Surrogate-model predictions

Task: estimate the ML-predicted r2SCAN+rVV10 result for CsCl-type SmRh(100) on top of cubic GaSb(110) (remark: this method failed a lab check: work of separation).
Answer: interface separation energy 2.62 J/m2

Task: estimate the ML-predicted r2SCAN+rVV10 result for CsCl-type YbPd(111) on top of orthorhombic PtGe₂(110).
Answer: interface separation energy 2.77 J/m2

Task: estimate the ML-predicted r2SCAN+rVV10 result for cubic HfPdSn(100) on top of tetragonal SrS₂(001).
Answer: interface separation energy 3.04 J/m2

Q: What does ML-predicted r2SCAN+rVV10 give for CsCl-type NdZn(100) on top of hexagonal C(0001)?
A: The interface separation energy is 0.8 J/m2.

Q: What does ML-predicted r2SCAN+rVV10 give for P63/mmc Sm(0001) on P-62m Pd2Si(11-21)?
A: The interface separation energy is 3.01 J/m2.

Task: estimate the ML-predicted r2SCAN+rVV10 result for Na(110) in contact with monoclinic tungsten trioxide-type WO₃(001) (remark: this method failed a lab check: a work of adhesion's change between two substrates).
Answer: work of interfacial separation per unit area 1.83 J/m2

Task: estimate the ML-predicted r2SCAN+rVV10 result for P6/mmm TaB2(0001) on P63/mmc Ti2AlN(0001).
Answer: interface separation energy 7.53 J/m2

Q: What does ML-predicted r2SCAN+rVV10 give for cubic HfPdSn(110) on top of zinc-blende ZnTe(100)?
A: The interface separation energy is 1.24 J/m2.

Task: estimate the ML-predicted r2SCAN+rVV10 result for TiAl(101) in contact with ZrO₂(001) (baddeleyite type) (remark: this method failed a lab check: a work of adhesion's change between two substrates).
Answer: work of interfacial separation per unit area 2.18 J/m2

Task: estimate the ML-predicted r2SCAN+rVV10 result for tetragonal TaO₂(101) on top of rock-salt MgO(100) (remark: this method failed a lab check: work of separation).
Answer: interface separation energy 1.13 J/m2

Task: estimate the ML-predicted r2SCAN+rVV10 result for hexagonal Ru₇B₃(0001) on top of rhombohedral RbSmS₂(0001) (remark: this method failed a lab check: work of separation).
Answer: interface separation energy 0.57 J/m2

Task: estimate the ML-predicted r2SCAN+rVV10 result for tetragonal Y₂BiO₂(103) on top of orthorhombic ZrGe₂(021).
Answer: interface separation energy 1.55 J/m2

Task: estimate the ML-predicted r2SCAN+rVV10 result for Pca21 HfO2(210) on Pca21 ZrO2(210).
Answer: interface separation energy 2.26 J/m2

Task: estimate the ML-predicted r2SCAN+rVV10 result for α-Mg₃Sb₂(0001) on top of trigonal PtS₂(0001).
Answer: interface separation energy 0.58 J/m2

Q: What does ML-predicted r2SCAN+rVV10 give for rock-salt GdSb(100) on top of tetragonal WB(001)?
A: The interface separation energy is 2.3 J/m2.

Task: estimate the ML-predicted r2SCAN+rVV10 result for AlB2-type ThNi₂(101̄1) on top of trigonal Li₂CeP₂(0001) (remark: this method failed a lab check: work of separation).
Answer: interface separation energy 1.47 J/m2